Estimates, from a fitted model

# ML-estimated Debye θ [kelvins]; ML-estimated thermal conductivity [W/(m K)]; ML-estimated formation enthalpy [eV atom⁻¹]; ML-estimated bulk modulus [GPa]; ML-estimated average volume per atom [Å³]
LuS3: 249, 3.8, -1.5, 53, 20.6
Bi3Ir: 152, 2.3, -0.13, 80, 27.7
Tl2Ni3: 231, 14, 0.03, 105, 15.76
Na0.8K0.2SnAs: 224, 1.7, -0.39, 30.8, 28.0
Fm-3m MgPd2Al: 293, 80, -0.80, 129, 14.83
Y2.8Nd0.2Ni1.89Sn7: 266, 14, -0.63, 80, 22.9
In6GeSe10: 186, 0.9, -0.58, 34.1, 27.4
Al2Fe: 596, 9, -0.30, 134, 13.07
Sb3N3O2: 245, 5.0, -0.29, 32.7, 17.44
Y0.04Pr1.96O3: 347, 2.5, -3.7, 133, 16.08
Ba2ZnCl6: 215, 0.77, -2.5, 31.1, 27.1
P63mc NdFeGe: 283, 3.1, -0.60, 83, 19.85
Te2AuI0.94Br0.06: 139, 0.66, -0.10, 38.9, 30.4
HoMn2Ge2: 329, 5.0, -0.54, 97, 17.26
LaCuAsO: 308, 2.6, -2.0, 96, 17.60
Lu2Fe2Si2C: 369, 3.2, -0.67, 143, 14.76